Properties predicted by machine learning for materials that may not exist.

At the ML-r2SCAN level, Ba18AgAs4O5 in Fmm2 shows a bulk modulus of 20 GPa.

At the ML-r2SCAN level, TlSrF6 in P-1 shows an electron effective mass of 15 electron masses.

According to ML-r2SCAN, the Sc5Si3–In2AsP(001) interface has an interface energy of -0.7 J/m².

At the ML-r2SCAN level, the Zr2Ga–Ge(111) interface shows an interface energy of -0.3 J/m².

At the ML-r2SCAN level, Sr2TaGaS12O42 in P2/c shows a bulk modulus of 22 GPa.

At the ML-r2SCAN level, the (10-10) facet of La3ScMgS7 in P63 (from the bulk band edges) shows an ionization energy of 5.3 eV.

At the ML-r2SCAN level, melt-quenched amorphous Sb27Te10Se63 (remark: a learned potential made the glass) shows a static dielectric constant of 26.

According to ML-r2SCAN, the (001) facet of LaY2Ag in P4mm has a work function of 3.1 eV.

According to an ML model of the study of adsorption in HSE06 (starting from r2SCAN's structures), the (110) facet of RbCuS in Cmcm has an adsorption energy of H by HSE06 of 1.3 eV.

At the ML-HSE06 + spin-orbit coupling level, the junction between Ga0.6875In0.3125As and GaAs (substrate: GaAs(110)) (remark: this method failed a lab check) shows an electron barrier from the first layer into the second of 0.2 eV.

According to ML-r2SCAN, ZnIn2GaSiNiS8 in P-1 has a mean lattice thermal conductivity with one isotope of each element at 300 K by the Boltzmann equation in r2SCAN of 2.2 W/(m K).

According to ML-r2SCAN, the (100) facet of BaYO(BO3) in P4mm (from the bulk band edges) has an ionization energy of 5.0 eV.

According to ML-r2SCAN+rVV10, the (110) facet of ordered SrP0.5Sb0.5 in I-42d has an ionization energy of 3.5 eV.

At the ML-r2SCAN level, La2GeO4(CO3) in P-1 shows a shear modulus of 43 GPa.

At the ML-r2SCAN+rVV10 with HSE06 band edges level, the Fm-3m RbI(100)/P63/mmc InGaO3(10-10) interface shows a valence offset (film less substrate) of 0.6 eV.

According to ML-r2SCAN+rVV10, I4/mmm MoSi2(001) on R-3m RbLaO2(0001) (remark: this method failed a lab check) has a work of separation of 0.4 J/m².

According to ML-r2SCAN with HSE06 band edges, P replacing Si (P_Si) in CaMg3SiN4 in I41/a (remark: further charges may be stable) has a transition level above valence band (+1/0) of 3.5 eV.

At the ML-r2SCAN level, a neutral S vacancy in TiS in P-6m2 (S-rich) shows a formation energy of 4.9 eV.

At the ML-r2SCAN+rVV10 level, R-3m Ba2NF(0001) on Fm-3m Rb2Se(111) (remark: this method failed a lab check) shows a work of separation of 0.3 J/m².

At the ML-r2SCAN level, the (100) facet of GdLuAl2O6 in I41/amd shows a surface energy of 1.7 J/m².

At the ML-r2SCAN with HSE06's shift level, melt-quenched amorphous Si0.73Ca0.27O1.39N0.226 (remark: a learned potential made the glass; this method failed a lab check) shows a predicted Tauc gap of 5.9 eV.

At the ML-HSE06 + spin-orbit coupling level, the junction between In0.1875Al0.125Ga0.6875As0.6875P0.3125 and In0.1875Al0.5Ga0.3125As0.4375P0.5625 (substrate: In0.8125Ga0.1875P(001)) (remark: this method failed a lab check) shows an electron barrier from the first layer into the second of 0.2 eV.

According to an ML model of the study of adsorption in HSE06 (starting from r2SCAN's structures), the (100) facet of Na2LiGaAs2 in Cmce has an adsorption energy of CO by HSE06 of -0.1 eV.

According to ML-r2SCAN+U, Mn7Ag3RuO18 in P1 has a shear modulus of 36 GPa.

According to ML-r2SCAN, quasi-harmonic to first order, BePo6S12 in R3 has a mean linear thermal expansion at 300 K by r2SCAN of 17 10⁻⁶/K.

At the ML-r2SCAN, quasi-harmonic to first order level, Fe3Ga in Fm-3m shows a mean linear thermal expansion at 300 K by r2SCAN of 15 10⁻⁶/K.

According to ML-r2SCAN, melt-quenched amorphous 93SiO2–7Y2O3 (mol%) (remark: a learned potential made the glass) has a predicted gap with tail states of 4.9 eV.

According to an ML model of a dielectric-dependent hybrid + spin-orbit coupling, the junction between PbSn0.25Hf0.75O3 and Y0.5La0.5ScO3 (substrate: PbHf0.75Sn0.25O3(001)) (remark: this method failed a lab check) has a hole barrier from the first layer into the second of 0.7 eV.

According to an ML model of a learned potential, amorphous Sb54Ta46 oxynitride with 22% N has a density of 6.0 g/cm³.

At the ML-r2SCAN and r2SCAN+rVV10 level, CaLaAuSe3 in Cmcm shows a static dielectric constant of 19.

According to ML-r2SCAN, melt-quenched amorphous Fe43B30Y13Ge14 (remark: a learned potential made the glass) has a formation energy of -0.1 eV/atom.

According to ML-r2SCAN, a single silicon impurity atom in rhenium in P63/mmc has a heat of solution from its element of 0.0 eV.